CuGa2 in contact with BeTe(001) / ML-r²SCAN / areal energy density of the interface 0.61 J m⁻²
Zn in contact with 3C-SiC(001) / ML-r²SCAN / areal energy density of the interface 1.74 J m⁻²
ScNiGa2 in contact with CdSe(0001) / ML-r²SCAN / areal energy density of the interface -0.38 J m⁻²
Ta2Si in contact with AlSb(001) / ML-r²SCAN / areal energy density of the interface 1.49 J m⁻²
Pd3B in contact with Ga2AsP(001) / ML-r²SCAN / areal energy density of the interface 0.45 J m⁻²
PdBi2 on GaP(001) / ML-r²SCAN / areal energy density of the interface 0.83 J m⁻²
Rh2P in contact with AlGaSb2(110) / ML-r²SCAN / areal energy density of the interface 0.47 J m⁻²
CrB in contact with AlGaN2(000-1) / ML-r²SCAN / areal energy density of the interface 2.79 J m⁻²
ZrOs2 on CdSe(000-1) / ML-r²SCAN / areal energy density of the interface 0.26 J m⁻²
IrSi in contact with InP(110) / ML-r²SCAN / areal energy density of the interface 1.23 J m⁻²
HfPt3 on 4H-SiC(000-1) / ML-r²SCAN / areal energy density of the interface 1.41 J m⁻²
W in contact with BP(110) / ML-r²SCAN / areal energy density of the interface 2.28 J m⁻²
LaS in contact with InAlAs2(110) / ML-r²SCAN / areal energy density of the interface 0.46 J m⁻²
TiRh3 in contact with Si(001), with interfacial In / ML-r²SCAN / areal energy density of the interface -0.64 J m⁻²
YCu5 in contact with c-BN(001) / ML-r²SCAN / areal energy density of the interface 3.29 J m⁻²
MoIr in contact with Ga2AsP(110) / ML-r²SCAN / areal energy density of the interface 1.11 J m⁻²
ZrCr2 in contact with 6H-SiC(000-1) / ML-r²SCAN / areal energy density of the interface 0.48 J m⁻²
ZrSi2 in contact with BP(110) / ML-r²SCAN / areal energy density of the interface 1.24 J m⁻²
Lu in contact with InP(001) / ML-r²SCAN / areal energy density of the interface -3.23 J m⁻²
HfSn on GaN(000-1) / ML-r²SCAN / areal energy density of the interface -0.32 J m⁻²
Pd3Sn in contact with CdZnTe2(110) / ML-r²SCAN / areal energy density of the interface 0.71 J m⁻²
NbIr in contact with 6H-SiC(000-1) / ML-r²SCAN / areal energy density of the interface 1.23 J m⁻²
TiPdGe on AlN(0001) / ML-r²SCAN / areal energy density of the interface 1.85 J m⁻²
YIr in contact with ZnSe(001) / ML-r²SCAN / areal energy density of the interface -0.66 J m⁻²